formula	symmetry	theory	result
Pd3LiS	P21	ML-r²SCAN	estimated band gap E_g 0.00 eV
BFeNi2O5	No. 8	ML-r2SCAN+U and HSE06	static ε_r 11.2